Estimates from a network trained on simulations for possibly hypothetical materials (not first-principles results)

formula & symmetry & case & method & result \\
\hline
francium zinc sulfide (Fr$_{2}$ZnS$_{2}$) & Ibam, #72 & at 300 kelvin & ML-r²SCAN+rVV10 & isotopically pure lattice thermal conductivity 1.03 W/(m K) \\
AlZn$_{3}$PS$_{3}$ & R3m, #160 & at 300 kelvin & ML-r2SCAN & isotopically pure lattice thermal conductivity 21.2 W/(m K) \\
lithium calcium silicide (Li$_{2}$CaSi) & P-43m, #215 & - & ML-r2SCAN & mean lattice thermal conductivity with one isotope of each element at 300 K by the Boltzmann equation in r2SCAN 3.10 W/(m K) \\
IrBiTeO$_{6}$ & P-31c, #163 & at 300 kelvin & ML-r2SCAN & isotopically pure lattice thermal conductivity 5.2 W/(m K) \\